Surrogate-model predictions

praseodymium dihydride (111) (Fm$\bar{3}$m)/SrMg$_2$As$_2$(0001) (P$\bar{3}$m1) interface / ML-estimated r2SCAN+rVV10 (remark: this method failed a lab check: work of separation) / W$_{sep}$: 0.83 J/m^2
Ta$_5$N$_6$(0001) (P6$_3$/mcm)/thallium iodide (010) (Cmcm) interface / ML-estimated r2SCAN+rVV10 (remark: this method failed a lab check: work of separation) / W$_{sep}$: 1.33 J/m^2
P4/mmm MnPt(110) on Fm-3m KI(100) / ML-estimated r2SCAN+rVV10 (remark: this method failed a lab check: work of separation) / W$_{sep}$: 0.53 J/m^2
interface between rhodium(001) and strontium fluoride (110) / ML-estimated r2SCAN+rVV10 (remark: this method failed a lab check: a work of adhesion's change between two substrates) / W$_{sep}$: 0.61 J/m^2